Na4ZrBe2Sn2TeS9(001) surface (P-1, triclinic)
functional: ML-DFT-r2SCAN
ionization potential (IP): 4.9 eV

BiSeBr(021) surface (Pmmn, orthorhombic)
functional: ML-r2SCAN+rVV10
ionization potential (IP): 6.3 eV